Surrogate-model predictions

Within estimated DFT-HSE06, a defect pair of an interstitial Cu atom and an interstitial Fe atom (Cu_i–Fe_i) in sapphire (aluminum(III) oxide) is found to have a binding energy (positive if they attract) (Cu_i(+3) + Fe_i(+3) → Cu_i–Fe_i(+6)) of -2.28 eV.

Within ML-predicted DFT-HSE06, a Fe-for-Zn substitution next to a K-for-Zn substitution in wurtzite ZnO (space group No. 186) is found to have a binding energy (positive if they attract) (between neutral defects) of 2.46 eV.

Ca on W's site next to Ni on W's site in 2H-WS2 (space group P63/mmc) was studied in ML-estimated DFT-HSE06, where its binding energy (positive if they attract) (Ca_W(-2) + Ni_W(0) → Ca_W–Ni_W(-2)) equals 0.42 eV.

Within ML-predicted DFT-HSE06, a defect pair of an As-on-N substitution and a Mn-on-Al substitution (As_N–Mn_Al) in wurtzite aluminium nitride is found to have a binding energy (positive if they attract) (As_N(+1) + Mn_Al(+1) → As_N–Mn_Al(+2)) of 1.31 eV.

Ag on Be's site next to Ag on Be's site in wurtzite BeO (space group P63mc) was studied in ML-DFT-HSE06, where its binding energy (positive if they attract) (Ag_Be(-1) + Ag_Be(0) → Ag_Be–Ag_Be(-1)) equals 0.51 eV.

N on O's site next to interstitial Mn in monoclinic HfO2 (space group P21/c) was studied in ML-estimated DFT-HSE06, where its binding energy (positive if they attract) (N_O(-1) + Mn_i(0) → N_O–Mn_i(-1)) equals 0.21 eV.

A defect pair of a Mn-on-In substitution and a Si-on-Ga substitution (Mn_In–Si_Ga) in indium gallium zinc oxide (space group P2/m) (an ordered alloy) was studied in surrogate DFT-HSE06, where its binding energy (positive if they attract) (Fermi level at the valence band's top) equals -0.51 eV.

Within ML-estimated DFT-HSE06, a defect pair of a Sn-on-B substitution and an interstitial Mn atom (Sn_B–Mn_i) in cubic boron monoarsenide is found to have a binding energy (positive if they attract) (Sn_B(+1) + Mn_i(0) → Sn_B–Mn_i(+1)) of 0 eV.

Within surrogate DFT-HSE06, a defect pair of a P-on-O substitution and an interstitial H atom (P_O–H_i) in magnesium monoxide (space group Fm-3m) is found to have a binding energy (positive if they attract) (Fermi level at the conduction band's bottom) of -0.06 eV.

A defect pair of a Be-on-La substitution and a vacant O site (Be_La–Va_O) in A-type lanthanum sesquioxide was studied in ML-estimated DFT-HSE06, where its binding energy (positive if they attract) (Be_La(-1) + v_O(+1) → Be_La–v_O(0)) equals 0.54 eV.

Within ML-predicted DFT-HSE06, a defect pair of a Ti-on-Si substitution and an interstitial Ni atom (Ti_Si–Ni_i) in 4H-carborundum (space group P6_3mc) is found to have a binding energy (positive if they attract) (Ti_Si(0) + Ni_i(+1) → Ti_Si–Ni_i(+1)) of 0.5 eV.

P on O's site next to interstitial vanadium (V, which isn't a vacancy) in anatase TiO2 (space group I41/amd) was studied in surrogate DFT-HSE06, where its binding energy (positive if they attract) (P_O(+5) + vanadium_i(+2) → P_O–vanadium_i(+7)) equals -0.78 eV.

Within ML-estimated DFT-HSE06, a defect pair of substitutional Pd and an interstitial Cl atom (Pd_Si–Cl_i) in diamond cubic elemental silicon (space group Fd-3m) is found to have a binding energy (positive if they attract) (Fermi level at mid-gap) of 0.98 eV.

Within estimated DFT-HSE06, a defect pair of a B-on-Si substitution and a N-on-Ge substitution (B_Si–N_Ge) in zinc-blende Si0.5Ge0.5 (an ordered alloy) is found to have a binding energy (positive if they attract) (B_Si(-1) + N_Ge(0) → B_Si–N_Ge(-1)) of 0.02 eV.

Within ML-DFT-HSE06, a defect pair of an interstitial Cu atom and an interstitial Fe atom (Cu_i–Fe_i) in low quartz (silicon(IV) oxide) is found to have a binding energy (positive if they attract) (Cu_i(+1) + Fe_i(0) → Cu_i–Fe_i(+1)) of 0.5 eV.

Within ML-predicted DFT-HSE06, a defect pair of a S-on-O substitution and a W-on-Ga substitution (S_O–W_Ga) in β-gallium sesquioxide (space group C2/m) is found to have a binding energy (positive if they attract) (between neutral defects) of 0.09 eV.

A defect pair of a Te-on-O substitution and an interstitial Be atom (Te_O–Be_i) in bixbyite diindium trioxide was studied in ML-DFT-HSE06, where its binding energy (positive if they attract) (between neutral defects) equals 0.21 eV.

Cu on Zr's site next to interstitial N in HfZrO4 (space group Pc) (an ordered alloy) was studied in ML-estimated DFT-HSE06, where its binding energy (positive if they attract) (Cu_Zr(-2) + N_i(+1) → Cu_Zr–N_i(-1)) equals 1.58 eV.

Zn on Ge's site next to interstitial Ni in rutile GeO2 (space group P42/mnm) was studied in ML-predicted DFT-HSE06, where its binding energy (positive if they attract) (Zn_Ge(-1) + Ni_i(+2) → Zn_Ge–Ni_i(+1)) equals 1.7 eV.

Within surrogate DFT-HSE06, a defect pair of a B-on-Ga substitution and an interstitial Cu atom (B_Ga–Cu_i) in wurtzite gallium mononitride is found to have a binding energy (positive if they attract) (Fermi level at mid-gap) of 0.83 eV.

Within surrogate DFT-HSE06, a defect pair of a Cu-on-Si substitution and a vacant Hf site (Cu_Si–Va_Hf) in zircon-type hafnium(IV) silicate is found to have a binding energy (positive if they attract) (Fermi level at mid-gap) of -1.43 eV.

Within ML-DFT-HSE06, a defect pair of a Ge-on-La substitution and a vacant La site (Ge_La–Va_La) in rhombohedral perovskite lanthanum aluminium oxide is found to have a binding energy (positive if they attract) (Ge_La(+1) + v_La(-1) → Ge_La–v_La(0)) of 0.76 eV.

A defect pair of a B-on-Ga substitution and an interstitial Be atom (B_Ga–Be_i) in ZB gallium monoarsenide was studied in estimated DFT-HSE06, where its binding energy (positive if they attract) (Fermi level at the conduction band's bottom) equals 0.67 eV.

A defect pair of a N-on-O substitution and an interstitial H atom (N_O–H_i) in alpha-tin(II) oxide was studied in ML-DFT-HSE06, where its binding energy (positive if they attract) (N_O(-1) + H_i(+1) → N_O–H_i(0)) equals 1 eV.

A defect pair of a Zn-on-Ga substitution and an interstitial Co atom (Zn_Ga–Co_i) in zinc-blende gallium(III) antimonide (space group F-43m) was studied in surrogate DFT-HSE06, where its binding energy (positive if they attract) (Fermi level at the conduction band's bottom) equals 0.36 eV.

A defect pair of a Br-on-Se substitution and an In-on-Zn substitution (Br_Se–In_Zn) in zinc-blende ZnSe was studied in ML-DFT-HSE06, where its binding energy (positive if they attract) (Br_Se(+1) + In_Zn(+1) → Br_Se–In_Zn(+2)) equals -0.45 eV.

A defect pair of a Lu-on-W substitution and a N-on-Se substitution (Lu_W–N_Se) in 2H-tungsten(IV) selenide was studied in ML-DFT-HSE06, where its binding energy (positive if they attract) (Lu_W(-1) + N_Se(-1) → Lu_W–N_Se(-2)) equals 0.1 eV.

A defect pair of a Ga-on-P substitution and a Mg-on-In substitution (Ga_P–Mg_In) in cubic indium monophosphide (space group F-43m) was studied in surrogate DFT-HSE06, where its binding energy (positive if they attract) (Ga_P(+2) + Mg_In(-1) → Ga_P–Mg_In(+1)) equals 1.07 eV.

Within ML-estimated DFT-HSE06, Ag on Zr's site next to interstitial Mn in monoclinic ZrO2 (space group P21/c) is found to have a binding energy (positive if they attract) (Ag_Zr(-1) + Mn_i(+3) → Ag_Zr–Mn_i(+2)) of 2.36 eV.

A vacancy of Ga next to interstitial F in zinc-blende GaP (space group F-43m) was studied in ML-predicted DFT-HSE06, where its binding energy (positive if they attract) (v_Ga(-1) + F_i(-1) → v_Ga–F_i(-2)) equals 1.24 eV.

Within ML-DFT-HSE06, a defect pair of a Li-on-Si substitution and an interstitial Be atom (Li_Si–Be_i) in β-trisilicon tetranitride is found to have a binding energy (positive if they attract) (Fermi level at mid-gap) of 4.83 eV.

Within ML-DFT-HSE06, a defect pair of a C-on-O substitution and a Ge-on-Si substitution (C_O–Ge_Si) in sinoite (disilicon dinitride oxide) is found to have a binding energy (positive if they attract) (Fermi level at mid-gap) of 0.48 eV.